Estimated by a model fitted to DFT

Compound, Theory, Remark, Work per unit area to separate the interface into two free surfaces [J/m^2]
P42/nmc HfO2(001) on Fd-3m Y2Ti2O7(100), ML-r²SCAN+rVV10, -, 2.1
Pt2Ge(11-21) [P-62m] on BN(0001) [P6_3/mmc], ML-r²SCAN+rVV10, this method failed a lab check: work of separation, 0.4
Li2Te(110) [Fm-3m] on LaTaO4(100) [P2_1/c], ML-r²SCAN+rVV10, -, 0.8
Nb3S4(11-20) [P6_3/m] on LaH2(111) [Fm-3m], ML-r²SCAN+rVV10, -, 1.5
C2/m TiO(001) on Pna21 CdP2(110), ML-r²SCAN+rVV10, this method failed a lab check: work of separation, 1.6
PtSn2(111) [Fm-3m] on SnSe2(0001) [P-3m1], ML-r²SCAN+rVV10, this method failed a lab check: work of separation, 0.5
Fm-3m Li2Te(110) on R-3 CaPtF6(01-12), ML-r²SCAN+rVV10, -, 0.7
Rb2PtS2(011) [Immm] on RbIO3(11-20) [R3m], ML-r²SCAN+rVV10, -, 0.5